Neural-network predictions for known or invented materials

- S<sub>2</sub>WO<sub>6</sub> (P4<sub>2</sub>/mnm): ML-r2SCAN+U electron effective mass 1.61 m_e
- HgGa4S7 (Pmn21): ML-r²SCAN electron effective mass 0.31 m_e